These calculated values have been blurred a little, so none is exact

We ran approximate r2SCAN on substitutional Zn on the Al sublattice diffusing with a Al vacancy in charge state -4 in Al2O3 (corundum) (remark: The guest and the vacancy have formal charges of one sign, so they may repel, and be kept together only by the definition) and found that its hopping barrier for long-range diffusion (along [1 2 -1]) is 2.17 eV.

When Ga on Si's site next to Ga on Si's site in 4H-SiC is calculated with approximate HSE06, the binding energy (positive if they attract) (Ga_Si(0) + Ga_Si(0) → Ga_Si–Ga_Si(0)) is 0.22 eV.